Estimates, from a fitted model

# ML-estimated average volume per atom [Å³/atom]; ML-estimated formation enthalpy [eV/atom]; ML-estimated point of fusion [kelvins]; ML-estimated bulk modulus [gigapascals]; ML-estimated polycrystalline Young's modulus [GPa]
Co4Sb2O9 10.99, -1.49, 1800, 170, 167
H7C5SN2IO3 12.07, -0.29, 460, 11, 15.7
Na2ReCBr5O 28.1, -1.00, 520, 11, 12.9
La4TiHgSb2S12 23.5, -1.54, 1300, 52, 66
InPtN2 13.03, 0.15, 1500, 170, 184
ZrCl4O12 14.85, -0.56, 480, 22, 31.7
Mg6Al2Te6H4S23 22.0, -0.65, 780, 28, 41.1
TmRh3Te2 18.96, -0.76, 1700, 130, 124
NiTl2 20.3, 0.07, 760, 61, 59
Cu6H15CS5O6 11.70, -0.62, 610, 26, 29.9
Sr6Ge3H2O13 14.30, -2.64, 1700, 74, 96
CaTaSbS5 22.9, -1.13, 1200, 37, 49.8
Tb11Rh4In9 24.1, -0.75, 1500, 77, 96
H6C2SeTeBr2 16.38, -0.13, 420, 11, 14.1
H0.5Rb1.5Sn2O3 21.1, -1.53, 930, 23, 40.1
KCdFe2F9 14.12, -2.62, 1000, 51, 63
Li0.09Na0.66Ba0.17Nb0.83Ti0.25O3 12.49, -2.87, 1500, 120, 150
Lu1.96In0.04CN2O2 13.29, -2.28, 2000, 140, 95
BaTb2Se4 28.4, -2.23, 1800, 55, 71
H3InGe2O7 11.00, -1.63, 1000, 68, 86
K2Co3H8Se4S16 19.20, -0.38, 550, 20, 27.6
RbBi2SeS3F5 21.2, -1.56, 680, 25, 33.8
RbSr2Ni2F9 14.50, -3.21, 1400, 62, 80
K2CaH2W2O9 (space group P21/m) 14.54, -2.25, 1000, 39, 48.9
CdH6C6As5 16.05, 0.33, 500, 10, 13.9
Cu3Lu2RbS5 20.2, -1.40, 1500, 63, 84
ReH6N2S2IO 14.68, -0.38, 520, 13, 17.7
TaAgMoO6 12.99, -2.09, 1300, 100, 81
B2MnMg2Rh5 12.89, -0.54, 1700, 190, 208
LuB3W 10.88, -0.62, 2600, 230, 412
In2Zr16C6Se5N2 16.58, -1.29, 2300, 150, 214
Ba2LiInGe2 28.6, -0.60, 1200, 37, 59